These calculated values have been blurred a little, so none is exact

| Compound | Symmetry | Case | Method | Remark | Binding energy (Fermi level at the host's own trapped hole's level) [eV] |
|---|---|---|---|---|---|
| monoclinic HfO2 | P21/c | Ca on Hf's site next to Nb on Hf's site | approximate HSE06 | the host may rearrange around Ca_Hf–Nb_Hf(+1); the host may rearrange around Ca_Hf(0) | 0.1 |